| formula | space group | theory | shear modulus G [GPa] |
|---|---|---|---|
| Ca4Sc3OsO14 | P42/mcm, No. 132 | ML-DFT-PBEsol | 74 |
| Sc2SnO5 | C2/c | ML-r2SCAN+rVV10 | 81 |
| CaGaSiH3Rh3 | Pmm2, No. 25 | ML-DFT-r2SCAN | 53 |
| CaLaY3Ge3O13 | P-3 | ML-DFT-r2SCAN | 53 |